{"compound": "tetragonal TlCs3F6", "space_group": "I4/mmm, no. 139", "method": "ML-r2SCAN meta-GGA", "valence-band hole effective mass [mₑ]": 2.63}
{"compound": "triclinic C10H10Cl4MgN2Se", "space_group": "P-1, no. 2", "method": "ML-r²SCAN+rVV10", "valence-band hole effective mass [mₑ]": 7.2}
{"compound": "monoclinic Mn(SCN)2·4H2O", "space_group": "P2_1/c, no. 14", "method": "ML-r²SCAN+rVV10", "valence-band hole effective mass [mₑ]": 15.2}
{"compound": "monoclinic Ca2P2Se6", "space_group": "P2_1/c, no. 14", "method": "ML-r²SCAN+rVV10", "valence-band hole effective mass [mₑ]": 1.80}